crystal & space group & functional & predicted bandgap [eV] \\
\hline
Rb2LiGaAs2 & Cmce & ML-HSE06+D3 & 1.60 \\